Estimated by a model fitted to DFT

Q: What does ML-r2SCAN+rVV10 give for LiPd(10$\bar{1}$0) grown on Sn(110)?
A: The work per unit area to separate the interface into two free surfaces is 2.5 J m-2.

Task: estimate the ML-r2SCAN+rVV10 result for Nb$_5$Se$_4$(110) grown on NbRu(101).
Answer: work per unit area to separate the interface into two free surfaces 2.3 J m-2

Q: What does ML-r2SCAN+rVV10 give for HgIn(01$\bar{1}$2) grown on NaHF$_2$(11$\bar{2}$0) (remark: this method failed a lab check: work of separation)?
A: The work per unit area to separate the interface into two free surfaces is 0.3 J m-2.

Q: What does ML-r2SCAN+rVV10 give for P4/mmm Sr2Nb5O9(001) on Cmcm AgCuS(100) (remark: this method failed a lab check: work of separation)?
A: The work per unit area to separate the interface into two free surfaces is 1.2 J m-2.

Task: estimate the ML-r2SCAN+rVV10 result for cubic CdS(100) grown on InAs(100).
Answer: work per unit area to separate the interface into two free surfaces 1.3 J m-2

Q: What does ML-r2SCAN+rVV10 give for BaNbO$_3$(111) grown on BaF$_2$(111) (remark: this method failed a lab check: work of separation)?
A: The work per unit area to separate the interface into two free surfaces is 0.7 J m-2.

Task: estimate the ML-r2SCAN+rVV10 result for Er$_2$O$_2$Se(0001) grown on CeO$_2$(111).
Answer: work per unit area to separate the interface into two free surfaces 2.2 J m-2

Task: estimate the ML-r2SCAN+rVV10 result for P6322 Ni3N(0001) on Imma BaAg2(011).
Answer: work per unit area to separate the interface into two free surfaces 2.3 J m-2

Q: What does ML-r2SCAN+rVV10 give for ErMg(110) grown on Si(110) (remark: this method failed a lab check: work of separation)?
A: The work per unit area to separate the interface into two free surfaces is 3.1 J m-2.

Task: estimate the ML-r2SCAN+rVV10 result for Pd$_3$Te$_2$(021) grown on Ni$_2$Si(001).
Answer: work per unit area to separate the interface into two free surfaces 2.9 J m-2

Task: estimate the ML-r2SCAN+rVV10 result for Ni$_2$Ge(001) grown on HfO$_2$(010) (Pbca) (remark: this method failed a lab check: work of separation).
Answer: work per unit area to separate the interface into two free surfaces 1.4 J m-2

Q: What does ML-r2SCAN+rVV10 give for Os(0001) grown on Na$_2$Se(110) (remark: this method failed a lab check: work of separation)?
A: The work per unit area to separate the interface into two free surfaces is 1.2 J m-2.